A fitted model's guesses for materials that may not exist:

ML-r²SCAN run on NaCu3AuTe2 (sodium copper gold telluride) in P42/mcm, #132 finished: resistivity at 300 K = 43.1 μΩ cm
ML-r²SCAN run on VFeAs2 (vanadium iron arsenide) in P21/m, #11 finished: resistivity at 300 K = 86 μΩ cm
ML-r²SCAN run on HoNSb2 in P4/nmm, #129 finished: resistivity at 300 K = 27.4 μΩ cm
ML-r²SCAN run on ScC6 (scandium carbide) in P6/mmm, #191 finished: resistivity at 300 K = 16.4 μΩ cm
ML-GGA-PBEsol run on Mg6IrGa2 in P-62m finished: resistivity at 300 K = 17.9 μΩ cm
ML-r²SCAN run on Nb4CuGaC2 (niobium copper gallium carbide) in P-6m2, #187 finished: resistivity at 300 K = 44.4 μΩ cm
ML-r²SCAN run on Sc6As5S in C2/m finished: resistivity at 300 K = 16.7 μΩ cm
ML-r²SCAN run on Sc-Al-In compound ScAl3In4 in Pm-3m, #221 finished: resistivity at 300 K = 14.9 μΩ cm
ML-r²SCAN run on Y5GeTe4 in I4/m, #87 finished: resistivity at 300 K = 33.2 μΩ cm
ML-r²SCAN run on Ti-Fe-Pt compound Ti3Fe8Pt in Cm, #8 finished: resistivity at 300 K = 45.2 μΩ cm
ML-GGA-PBEsol run on LuMn4B (lutetium manganese boride) in P6/mmm, #191 finished: resistivity at 300 K = 103 μΩ cm
ML-r²SCAN run on Ta-V-Mn compound TaVMn4 in F-43m, #216 finished: resistivity at 300 K = 95 μΩ cm